{"formula": "cubic Ga2 Ru3 Sn5", "sg": "I-43m, No. 217", "xc": "ML-r2SCAN+rVV10", "Young's modulus [GPa]": 160}